Within ML-DD-RSH-CAM, Hg_S in BeHg3S4 in I-42m (remark: further charges may be stable) is found to have a transition level above valence band (0/-1) of 1.87 eV.

Within ML-HSE, N on O's site in Mg2TiO4 in P4122 (remark: further charges may be stable) is found to have a transition level above valence band (0/-1) of 2.06 eV.

Within ML-HSE, Gd_Li in lithium orthoniobate in I-43m (remark: further charges may be stable; 4f levels left out) is found to have a transition level above valence band (0/-1) of 4.80 eV.

Within ML-r2SCAN with HSE06 band edges, F_O in scheelite-type rubidium periodate (remark: further charges may be stable) is found to have a transition level above valence band (0/-1) of 2.63 eV.

Mg_Al in ordered Ga0.25Al0.75As in P-43m was studied in ML-r2SCAN with HSE06 band edges (remark: further charges may be stable), where its transition level above valence band (0/-1) equals 0.06 eV.

Within ML-HSE, Sc on Mg's site in MgGeN2 in Pna21 (remark: further charges may be stable) is found to have a transition level above valence band (0/-1) of 4.15 eV.

V_Li in LiAuMo3O8 in P3m1 was studied in ML-HSE (remark: further charges may be stable), where its transition level above valence band (0/-1) equals 0.34 eV.

P_Se in ε-gallium(II) selenide was studied in ML-r2SCAN+rVV10 with HSE06 band edges (remark: further charges may be stable), where its transition level above valence band (0/-1) equals 0.10 eV.

Within ML-r2SCAN with HSE06 band edges, Ag_Rh in AgRhO2 in R-3m (remark: further charges may be stable) is found to have a transition level above valence band (0/-1) of 1.19 eV.

Within ML-r2SCAN with HSE06 band edges, V_Ga in Ga5As3Se3 in Cm (remark: further charges may be stable) is found to have a transition level above valence band (0/-1) of 0.27 eV.

C on O's site in As2O5 in P212121 was studied in ML-r2SCAN with HSE06 band edges (remark: further charges may be stable), where its transition level above valence band (0/-1) equals 3.10 eV.

Within ML-r2SCAN with HSE06 band edges, N_O in ordered Sr0.5Ca0.5ScAlO4 in P1 (remark: further charges may be stable) is found to have a transition level above valence band (0/-1) of 2.14 eV.

Within ML-r2SCAN+rVV10 with HSE06 band edges, N_Se in AgCdInSe3 in Cm (remark: further charges may be stable) is found to have a transition level above valence band (0/-1) of 0.04 eV.

Within ML-HSE, V_S in tungsten sulfoselenide in P63mc (remark: further charges may be stable) is found to have a transition level above valence band (0/-1) of 1.15 eV.

V_Ca in Ba2CaAsP in Pna21 was studied in ML-r2SCAN with HSE06 band edges (remark: further charges may be stable), where its transition level above valence band (0/-1) equals 0.43 eV.

Cl_O in GeSi2O6 in C2/c was studied in ML-r2SCAN with HSE06 band edges (remark: further charges may be stable), where its transition level above valence band (0/-1) equals 4.49 eV.

Within ML-DD-RSH-CAM, Cu_i in Cu2ZrO4 in P-1 (remark: further charges may be stable) is found to have a transition level above valence band (0/-1) of 3.85 eV.

Within ML-HSE, vanadium substituting for W in Na3Ag3W2O6F6 in R-3 (remark: further charges may be stable) is found to have a transition level above valence band (0/-1) of 1.02 eV.

C_N in Li6NBr3 in Ibca was studied in ML-DD-RSH-CAM (remark: further charges may be stable), where its transition level above valence band (0/-1) equals 3.66 eV.

Sr_Ba in BaMgTe2 in Pnma was studied in ML-r2SCAN+rVV10 with HSE06 band edges (remark: further charges may be stable), where its transition level above valence band (0/-1) equals 2.21 eV.

Within ML-HSE, O vacancy in C15H21BrO2 in P21 (remark: further charges may be stable) is found to have a transition level above valence band (0/-1) of 4.68 eV.

C_O in lithium calcium germanate in I-42m was studied in ML-DD-RSH-CAM (remark: further charges may be stable), where its transition level above valence band (0/-1) equals 5.52 eV.

Within ML-HSE, N_O in LaSb5O12 in R-3m (remark: further charges may be stable) is found to have a transition level above valence band (0/-1) of 2.12 eV.

N on Te's site in Ge2TeSe in R3m was studied in ML-r2SCAN+rVV10 with HSE06 band edges (remark: further charges may be stable), where its transition level above valence band (0/-1) equals 0.01 eV.